Surrogate-model predictions

Within estimated HSE, a nearest-neighbor Be_Si–O_i pair in zinc blende Si0.5Ge0.5 (ordered alloy structure) is found to have an association energy (Fermi level in the middle of the gap, energy cost of separating the pair) of 0.22 eV.
Vacancy-mediated Si diffusion on the Zn sublattice in zinc blende ZnTe (neutral) was studied in ML-estimated HSE, where its migration barrier equals 1.85 eV.
Within surrogate HSE, a nearest-neighbor Sn_Ce–Ce_i pair in ceria (CeO2) (remark: shallow levels aren't counted) is found to have a (3+/2+) triple donor level above the valence band of 2.71 eV.
Within ML-predicted HSE, a nearest-neighbor Si_B–Ni_i pair in c-BN is found to have an association energy (neutral defects, energy cost of separating the pair) of 2.13 eV.
Diffusion of interstitial Zr in garnet Y3Al5O12 (+2 charge state) was studied in ML-predicted r²SCAN, where its migration barrier equals 1.19 eV.
Within estimated HSE, K on In's site next to a vacancy of In in InGaZnO4 [P2/m] (an ordered alloy) (remark: shallow levels aren't counted) is found to have a (2−/4−) transition level above the valence band of 2.18 eV.
A nearest-neighbor Cu_Hf–F_i pair in baddeleyite-type HfO2 was studied in ML-predicted HSE (remark: shallow levels aren't counted), where its (1−/2−) double acceptor level below the conduction band equals 4.04 eV.
A nearest-neighbor O_In–W_In pair in c-In2O3 was studied in surrogate HSE, where its association energy (neutral defects, energy cost of separating the pair) equals 2.59 eV.
A nearest-neighbor Cu_Y–Si_Y pair in cubic Y2O3 was studied in ML-predicted HSE, where its association energy (Cu_Y^{2-} + Si_Y^{1-} → (Cu_Y–Si_Y)^{3-}, energy cost of separating the pair) equals 0.37 eV.
A nearest-neighbor Si_C–Cr_i pair in diamond (C) was studied in ML-HSE, where its association energy (Si_C^{0} + Cr_i^{0} → (Si_C–Cr_i)^{0}, energy cost of separating the pair) equals 0.79 eV.
Within ML-predicted HSE, a nearest-neighbor Si_Al–Si_Al pair in sapphire (Al2O3) is found to have an association energy (Si_Al^{1-} + Si_Al^{1-} → (Si_Al–Si_Al)^{2-}, energy cost of separating the pair) of 1.38 eV.
A nearest-neighbor Nb_Hf–F_i pair in hafnon (HfSiO4) was studied in estimated HSE, where its association energy (Fermi level at the conduction band minimum, energy cost of separating the pair) equals -0.53 eV.
A nearest-neighbor Ga_Si–Mn_i pair in 4H-SiC was studied in ML-estimated HSE (remark: shallow levels aren't counted), where its (2+/1+) double donor level below the conduction band equals 2.67 eV.
Within ML-HSE, diffusion of interstitial Ru in zinc blende ZnS (neutral) is found to have a migration barrier of 1.05 eV.
A nearest-neighbor Ag_Si–As_Si pair in c-Si was studied in surrogate HSE (remark: shallow levels aren't counted), where its (1+/0) donor level above the valence band equals 0.32 eV.
Within ML-estimated HSE, a nearest-neighbor Se_O–Y_La pair in hexagonal La2O3 (remark: shallow levels aren't counted) is found to have a (2+/0) transition level above the valence band of 1.75 eV.
A nearest-neighbor Mg_Zr–v_O pair in monoclinic ordered Hf0.5Zr0.5O2 [Pc, no. 7] (ordered alloy structure) was studied in surrogate HSE, where its association energy (Mg_Zr^{2-} + v_O^{2+} → (Mg_Zr–v_O)^{0}, energy cost of separating the pair) equals 1.44 eV.
A nearest-neighbor Br_Te–I_Te pair in zinc blende CdTe was studied in surrogate HSE, where its association energy (Br_Te^{1+} + I_Te^{1+} → (Br_Te–I_Te)^{2+}, energy cost of separating the pair) equals -0.18 eV.
Within surrogate r²SCAN, vacancy-mediated Pd diffusion on the N sublattice in rock salt TiN is found to have a migration barrier of 3.47 eV.
Ti on Ga's site next to interstitial Fe in beta-Ga2O3 [C2/m] was studied in surrogate HSE, where its association energy (Ti_Ga^{0} + Fe_i^{1+} → (Ti_Ga–Fe_i)^{1+}, energy cost of separating the pair) equals 0.09 eV.
Within surrogate r²SCAN, vacancy-mediated F diffusion on the Mo sublattice in bcc Mo is found to have a migration barrier of 1.19 eV.
Cu migration by the vacancy mechanism in TiC [Fm-3m] (rock-salt, on C's site, paired with a vacancy of C) was studied in ML-predicted r²SCAN, where its migration barrier equals 4.23 eV.
N on O's site next to Si on O's site in alpha-quartz SiO2 [P3221] was studied in ML-HSE (remark: shallow levels aren't counted), where its (2+/1+) double donor level above the valence band equals 1.67 eV.
Within ML-HSE, a nearest-neighbor P_Zr–Sc_Zr pair in monoclinic ZrO2 (remark: shallow levels aren't counted) is found to have a (2−/4−) transition level above the valence band of 5.07 eV.